Machine-learning estimates, not calculations

Formula; Case; Method; Remark; Result
A-La2O3; chlorine substituting for oxygen next to sodium replacing a lanthanum atom; surrogate HSE06; shallow levels aren't counted; transition level for +3/+1 relative to the VBM 0.66 eV
wurtzite GaN; complex of substitutional Cu on the Ga sublattice and interstitial F; ML-predicted HSE06; shallow levels aren't counted; -2/-3 level relative to the VBM 2.47 eV
rhombohedral LaAlO3; Mn at a site normally held by Al in the first coordination shell of the Zr_Al substitutional defect; estimated HSE06; shallow levels aren't counted; transition level above valence band (+3/+2) 0.64 eV
cubic BN; nearest-neighbour pair of one Ni atom in an interstitial position and Ga occupying one B site; estimated HSE06; shallow levels aren't counted; ε(-1/-2) referenced to the valence band edge 5.48 eV